{"formula": "V3AlN", "sg": "Cmcm", "xc": "ML-r2SCAN", "size of the spin polarisation at Fermi level [%]": 0.3}
{"formula": "Ba1 La1 Mn1 O6 Ta1", "sg": "#7", "case": "at 300 K", "xc": "ML-r²SCAN+U", "isochoric heat capacity [MJ/(m³ K)]": 2.48}